Surrogate-model predictions

| Crystal | Method | Ideal work of separation (W_sep) [J m⁻²] |
|---|---|---|
| calcium orthostannate (101) grown on silver oxide (110) | ML-r2SCAN+rVV10 | 1.49 |
| C2/m Ti8Se3(20-1) on P63/mmc VP(10-10) | ML-r2SCAN+rVV10 | 4.24 |